Compound; Functional; Remark; Estimated band gap energy by the Tauc method [eV]
amorphous Hf81Zr14Ti5 oxide; ML-r2SCAN with HSE06's shift; "a learned potential made the glass; this method failed a lab check"; 4.66
amorphous Ga₂Ge₅Se₉₃; ML-r2SCAN with HSE06's shift; "a learned potential made the glass; this method failed a lab check"; 1.48
amorphous 58TiO₂·33ZrO₂·9BaO; ML-r2SCAN with HSE06's shift; "a learned potential made the glass; this method failed a lab check"; 4.25
amorphous Ge₅₉Te₂₉Se₁₂; ML-r2SCAN with HSE06's shift; "a learned potential made the glass; this method failed a lab check"; 0.38
amorphous Ge24Te49As17Se10; ML-r2SCAN with HSE06's shift; "a learned potential made the glass; this method failed a lab check"; 0.71
amorphous 69TiO₂·29.4HfO₂·1.5Al₂O₃; ML-r2SCAN with HSE06's shift; "a learned potential made the glass; this method failed a lab check"; 4.11
amorphous In62Y29Al6La3 oxide; ML-r2SCAN with HSE06's shift; "a learned potential made the glass; this method failed a lab check"; 2.92
amorphous Si72Bi15Zr11Ta2 oxide; ML-r2SCAN with HSE06's shift; "a learned potential made the glass; this method failed a lab check"; 5.09
amorphous Hf₀.₅Al₀.₅O₁.₃₁₇N₀.₂₈₉; ML-r2SCAN with HSE06's shift; "a learned potential made the glass; this method failed a lab check"; 4.36
amorphous Al₀.₄₈Zr₀.₂₇Hf₀.₁₈Si₀.₀₇O₀.₅₄₂N₀.₈₁₂; ML-r2SCAN with HSE06's shift; "a learned potential made the glass; this method failed a lab check"; 3.46
amorphous As₄₀Te₂₂Se₃₈; ML-r2SCAN with HSE06's shift; "a learned potential made the glass; this method failed a lab check"; 1.10
amorphous (Al₂O₃)₀.₈₂₂(GeO₂)₀.₁₃₁(La₂O₃)₀.₀₄₇; ML-r2SCAN with HSE06's shift; "a learned potential made the glass; this method failed a lab check"; 5.67
amorphous As₅₆Te₁₆Se₂₈; ML-r2SCAN with HSE06's shift; "a learned potential made the glass; this method failed a lab check"; 1.02
amorphous 78.5ZrO₂·7.5Ta₂O₅·14TiO₂; ML-r2SCAN with HSE06's shift; "a learned potential made the glass; this method failed a lab check"; 4.52
amorphous Si67Al33 oxynitride with 60% N; ML-r2SCAN with HSE06's shift; "a learned potential made the glass; this method failed a lab check"; 4.98
amorphous Ge₄₀B₃Te₃₇Se₂₀; ML-r2SCAN with HSE06's shift; "a learned potential made the glass; this method failed a lab check"; 0.59
amorphous Zn84Al8Sr8 oxide; ML-r2SCAN with HSE06's shift; "a learned potential made the glass; this method failed a lab check"; 2.46
amorphous Sr₂₅Sn₁₂Se₆₃; ML-r2SCAN with HSE06's shift; "a learned potential made the glass; this method failed a lab check"; 1.82
amorphous Ge₆Sb₁₃Te₄₉Se₃₂; ML-r2SCAN with HSE06's shift; "a learned potential made the glass; this method failed a lab check"; 0.76
amorphous Ge₄₆Si₇As₅Te₄₂; ML-r2SCAN with HSE06's shift; "a learned potential made the glass; this method failed a lab check"; 0.44
amorphous Sn₅₈Te₂₃Se₁₉; ML-r2SCAN with HSE06's shift; "a learned potential made the glass; this method failed a lab check"; 0.32
amorphous (ZrO₂)₀.₇₆(HfO₂)₀.₁₇(SiO₂)₀.₀₇; ML-r2SCAN with HSE06's shift; "a learned potential made the glass; this method failed a lab check"; 5.16
amorphous Ge25Sn8Se67; ML-r2SCAN with HSE06's shift; "a learned potential made the glass; this method failed a lab check"; 1.43
amorphous Ca₂₇Te₃₄Se₃₉; ML-r2SCAN with HSE06's shift; "a learned potential made the glass; this method failed a lab check"; 1.28